Estimates, from a fitted model

# ML-estimated refractive index n; ML-estimated bulk modulus [GPa]; ML-estimated forbidden gap [eV]
Re3Rb3Si2C8 | 2.73, 69, 1.51
Cd2MgP2(H2S5)2 | 2.12, 24.7, 3.35
Ta2Se3O14 (#33) | 1.87, 38.3, 3.95
Na3Rb3Co2F12 | 1.43, 42.9, 3.17
Na3Tl2Co2F9 | 1.57, 45.5, 3.69
Sr3Ga2O12H12 | 1.63, 48.6, 5.26
CuH4(ClS)2 | 1.92, 18.5, 2.81
Au4MnSr6SeO15 | 2.15, 93, 1.69